Estimated by a model fitted to DFT

monoclinic HfO2 (space group P21/c), Cu on Hf's site next to interstitial F by ML-DFT-HSE06 => binding energy of the complex for (Cu_{Hf}–F_{i})′′′′ formed from Cu_{Hf}′′′ + F_{i}′ (energy cost of separating the pair) -0.09 eV